Estimates, from a fitted model

For each compound: ML-estimated refractive index n; ML-estimated band gap [eV]; ML-estimated thermal conductivity [W/(m K)]; ML-estimated mean atomic volume [Å³]; ML-estimated formation enthalpy [eV/atom]
TlH(CN)2 = 1.8, 3.94, 1.43, 16.11, 0.28
K2NaAlCl6 = 1.6, 6.84, 1.02, 25.3, -2.16
CoPO3 = 1.8, 3.96, 4.10, 11.21, -2.03
Al0.82Ga1.18O3 = 1.9, 5.90, 10.1, 9.61, -2.77
Ca0.3648Cd0.0152Sr0.31Ba0.31F2 = 1.5, 9.72, 1.84, 15.91, -4.16
NaAlSiH2O5 = 1.5, 6.90, 2.60, 10.48, -2.51
BaH12Pd4N3Cl13 = 1.8, 2.12, 1.41, 17.16, -0.83
CdSe0.89S0.11 = 2.5, 1.74, 3.84, 27.6, -0.73
BeGeAs2 = 3.4, 1.44, 37.1, 19.59, -0.21
Na0.8Li0.2AlSi3O8 [P-1] = 1.5, 7.43, 2.18, 12.73, -3.14
K9Sb3S11 = 1.9, 2.90, 1.10, 29.5, -1.08
NaFe1.2V0.8PO12S2 = 1.7, 2.24, 2.40, 12.31, -1.94
Sc3FeO6 = 2.1, 2.84, 7.8, 11.40, -3.34
Li2SiS3 = 2.1, 4.18, 4.29, 19.31, -1.25
Eu3AgInS5 = 2.6, 1.63, 1.18, 24.4, -1.68
KAl(SeO4)2 = 1.6, 5.13, 2.89, 13.96, -1.58
NaBe4NbO7 = 1.9, 4.61, 3.05, 9.19, -2.91
MnRuSe2Cl = 3.1, 1.18, 2.21, 20.4, -0.72
Sm4Dy3In3O15 = 2.0, 4.11, 3.94, 14.55, -3.26
orthorhombic Mn3La2O6 [Pnnm] = 2.1, 3.36, 2.45, 13.52, -2.84
Li3IO5 [P4/ncc] = 1.7, 4.00, 2.78, 10.31, -1.52
La2SiO4Cr = 2.4, 0.99, 2.68, 14.60, -3.05
Bi2ZnSe2O2 = 3.3, 1.00, 0.95, 20.4, -0.94
CuH4Sr2(IO2)2 = 1.8, 2.66, 1.23, 16.32, -1.66